Estimates for ideal, clean interfaces

crystal & method & remark & result \\
\hline
monoclinic Ni$_3$Sn$_4$ (20$\bar{1}$)/ζ-Fe2N-type W$_2$C (101) interface & surrogate r2SCAN+rVV10 & - & separation work 3.28 J/m2 \\
bct In (101)/rhombohedral RbTmS$_2$ (10$\bar{1}$4) interface & surrogate r2SCAN+rVV10 & this method failed a lab check: work of separation & separation work 0.65 J/m2 \\
hexagonal NbN (10$\bar{1}$0)/cubic K$_2$SiF$_6$ (111) interface & surrogate r2SCAN+rVV10 & this method failed a lab check: work of separation & separation work 0.31 J/m2 \\
Zr (0001)/SrMoO$_3$ (110) (cubic perovskite structure) interface & surrogate r2SCAN+rVV10 & this method has passed no lab check, and failed one on pairs that react & ideal work of separation (W$_{sep}$) 3.29 J/m2 \\
F-43m NiMnSb(111) on R-3 Ba2BiSbO6(0001) & surrogate r2SCAN+rVV10 & this method failed a lab check: work of separation & separation work 1.88 J/m2 \\
anti-ThCr2Si2-type La$_2$BiO$_2$ (101)/cubic SrMg (110) interface & surrogate r2SCAN+rVV10 & - & separation work 1.46 J/m2 \\
Fm-3m ScAs(100) on I-42d CuInS2(101) & surrogate r2SCAN+rVV10 & this method failed a lab check: work of separation & separation work 0.64 J/m2 \\
tetragonal SrCu$_2$O$_2$ (101)/cubic Na$_2$Se (111) interface & surrogate r2SCAN+rVV10 & - & separation work 0.62 J/m2 \\
Pm-3n Mo3Ga(100) on P63/mmc Ti(0001) & surrogate r2SCAN+rVV10 & - & separation work 5.01 J/m2 \\
orthorhombic IrSi (011)/cubic ScSb (100) interface & surrogate r2SCAN+rVV10 & - & separation work 1.61 J/m2 \\
tetragonal Pt$_2$Si (100)/tetragonal SnO$_2$ (100) interface & surrogate r2SCAN+rVV10 & this method failed a lab check: work of separation & separation work 1.42 J/m2 \\
orthorhombic Ag$_2$SO$_4$ (001)/tetragonal BaCu$_2$O$_2$ (100) interface & surrogate r2SCAN+rVV10 & - & separation work 1.03 J/m2 \\
cubic KHgF$_3$ (100)/tetragonal Ca$_4$As$_2$O (001) interface & surrogate r2SCAN+rVV10 & - & separation work 2.76 J/m2 \\
monoclinic Nb$_2$O$_5$ (100)/trigonal GeO$_2$ (10$\bar{1}$0) interface & surrogate r2SCAN+rVV10 & - & separation work 2.69 J/m2 \\
rhombohedral PdCoO$_2$ (0001)/hexagonal MoN (10$\bar{1}$1) interface & surrogate r2SCAN+rVV10 & - & separation work 4.49 J/m2 \\
orthorhombic YSi (001)/hexagonal Ti (10$\bar{1}$0) interface & surrogate r2SCAN+rVV10 & - & separation work 2.97 J/m2 \\
orthorhombic perovskite SrNbO$_3$ (101)/cementite-type Cr$_3$C (011) interface & surrogate r2SCAN+rVV10 & - & separation work 3.47 J/m2 \\
Pm-3m LaSn3(111) on P-62m Pd2Si(0001) & surrogate r2SCAN+rVV10 & - & separation work 2.41 J/m2 \\
Pm-3m SrMg(110) on Pm-3m TmAu(100) & surrogate r2SCAN+rVV10 & - & separation work 2.1 J/m2 \\
Ag2BaSnSe4(010)/GaAs(111)B junction & surrogate r2SCAN+rVV10 & - & separation work 0.63 J/m2 \\
Immm Nb3B4(001) on Pnma Pt2Ge3(001) & surrogate r2SCAN+rVV10 & - & separation work 3.53 J/m2 \\
Im-3m Ta(100) on Pm-3m TiTc(100) & surrogate r2SCAN+rVV10 & - & separation work 5.16 J/m2 \\
α-Co$_2$Si (001)/rhombohedral Bi$_4$Se$_3$ (0001) interface & surrogate r2SCAN+rVV10 & - & separation work 1.81 J/m2 \\
face-centered cubic Pt (110)/MgCu2-type ZrW$_2$ (110) interface & surrogate r2SCAN+rVV10 & - & separation work 7.05 J/m2 \\
hexagonal NiSb (10$\bar{1}$1)/cubic SrMg (110) interface & surrogate r2SCAN+rVV10 & - & separation work 2.02 J/m2 \\
hexagonal MoTe$_2$ (0001)/cubic InAs (100) interface & surrogate r2SCAN+rVV10 & - & separation work 0.33 J/m2 \\
hexagonal CuS (0001)/hexagonal Al$_5$C$_3$N (0001) interface & surrogate r2SCAN+rVV10 & this method failed a lab check: work of separation & separation work 1.05 J/m2 \\
full-Heusler Co$_2$FeGa (111)/trigonal Pr$_2$O$_3$ (0001) interface & surrogate r2SCAN+rVV10 & this method failed a lab check: work of separation & separation work 2.24 J/m2 \\
hexagonal Zr$_5$Al$_3$C (10$\bar{1}$1)/hexagonal ZnO (10$\bar{1}$0) interface & surrogate r2SCAN+rVV10 & this method failed a lab check: work of separation & separation work 2.47 J/m2 \\
Sr (001)/PtSi (111) (MnP structure) interface & surrogate r2SCAN+rVV10 & this method has passed no lab check, and failed one on pairs that react & ideal work of separation (W$_{sep}$) 2.19 J/m2 \\
cubic ScSe (100)/orthorhombic YSi (001) interface & surrogate r2SCAN+rVV10 & - & separation work 1.35 J/m2 \\
orthorhombic Bi$_2$S$_3$ (100)/tetragonal CuInS$_2$ (110) interface & surrogate r2SCAN+rVV10 & - & separation work 0.44 J/m2 \\